Machine-learning estimates, not calculations

At the ML-predicted r²SCAN+rVV10 level, Cmce Ba2PdF6(100) on C2/c BiVO4(11-1) shows a work of separation W_sep of 0.66 J m-2.
At the ML-predicted r²SCAN+rVV10 level, F-43m ZnTe(111)B on Pnma Ca2Ge(100) shows a work of separation W_sep of 1.16 J m-2.
At the ML-predicted r²SCAN+rVV10 level, an In (101) coating on Ti-terminated Ti₂AlC (0001) (remark: this method has passed no lab check, and failed one on pairs that react) shows a work of separation W_sep of 3.16 J m-2.
At the ML-predicted r²SCAN+rVV10 level, Ni (111) [Fm-3m]/TaNi₃ (001) [Pmmn] shows a work of separation W_sep of 4.75 J m-2.
At the ML-predicted r²SCAN+rVV10 level, Cu (100) [Fm-3m]/Ba₂Nb₅O₉ (001) [P4/mmm] shows a work of separation W_sep of 1.47 J m-2.
At the ML-predicted r²SCAN+rVV10 level, Pd₃Te₂ (010) [Cmcm]/BaMg₂P₂ (0001) [P-3m1] (remark: this method failed a lab check: work of separation) shows a work of separation W_sep of 1.73 J m-2.
According to ML-predicted r²SCAN+rVV10, Fm-3m Ag(111) on P-3m1 PtSe2(0001) has a work of separation W_sep of 0.93 J m-2.
According to ML-predicted r²SCAN+rVV10, ZrSiS (001) [P4/nmm]/Ni₃S₂ (10-11) [R32] has a work of separation W_sep of 0.72 J m-2.